Rough figures, taken from calculations and perturbed at random

beta-SiC, Si vacancy beside a V_Si vacancy / approximate HSE06 (remark: v_Si–v_Si(0) can rearrange into a lower defect; v_Si(+1) can rearrange into a lower defect; v_Si can rearrange into a lower defect) / complex binding energy with E_F at the valence band's top: -0.01 eV
α-quartz SiO2, first-neighbour pair formed by a single Zr atom replacing Si and a single Li interstitial / approximate HSE06 / binding energy (Fermi level at the valence band's top): 0.17 eV
monoclinic HfO2, W on Hf's site next to Zr on Hf's site / approximate HSE06 / complex binding energy, W_Hf(+1) + Zr_Hf(0) → W_Hf–Zr_Hf(+1): -0.39 eV
wurtzite GaN (P63mc), Sc at a Ga site beside an As atom occupying a N site / approximate HSE06 / binding energy (positive if they attract) (As_N(0) + Sc_Ga(0) → As_N–Sc_Ga(0)): 0.02 eV
hafnon, HfSiO4, one F atom in place of a host O atom as a nearest neighbour of substitutional N on the O site / approximate HSE06 (remark: F_O–N_O(+5) may not be converged; the host may rearrange around F_O–N_O(+5)) / binding energy of the complex formed via F_O(+1) + N_O(+4) → F_O–N_O(+5): -1.45 eV
diamond, As_C-Ge_C complex / approximate HSE06 (remark: As_C–Ge_C(-1) has rearranged away from the named sites; the host may rearrange around As_C–Ge_C(-1)) / binding energy of the pair in charge state -1: 0 eV
silicon, N on Si's site next to S on Si's site / approximate HSE06 / Fermi-level-dependent binding energy at the conduction band's bottom: 2.21 eV
monoclinic ZrO2 (P21/c), Sc substituting for Zr paired with Ta substituting for Zr / approximate HSE06 / binding energy (positive if they attract) (Sc_Zr(-1) + Ta_Zr(+1) → Sc_Zr–Ta_Zr(0)): -0.07 eV
bixbyite In2O3 (Ia-3), N substituting for O adjacent to substitutional Al on the In site / approximate HSE06 (remark: the host may rearrange around Al_In–N_O(+3)) / association energy for Al_In(0) + N_O(+3) → Al_In–N_O(+3): 1 eV
zinc-blende GaAs (F-43m), N on As's site next to a vacancy of Ga / approximate HSE06 (remark: v_Ga can rearrange into a lower defect) / binding energy (Fermi level at the valence band's top): -0.02 eV
Hf0.5Zr0.5O2 in hafnia's polar orthorhombic form, with Hf and Zr in alternate (001) planes, N at a site normally held by O paired with Sr at a site normally held by Hf at nearest-neighbour distance / approximate HSE06 / defect-pair binding energy for N_O(-1) + Sr_Hf(-2) → N_O–Sr_Hf(-3): -0.73 eV
SiGe, ordered as zinc blende (the real alloy is random), one Sn atom in place of a host Ge atom in the first coordination shell of interstitial F / approximate HSE06 (remark: Sn_Ge(0) can rearrange into a lower defect; F_i(+1) can rearrange into a lower defect; F_i can rearrange into a lower defect) / equilibrium binding energy at the valence band's top: 0.13 eV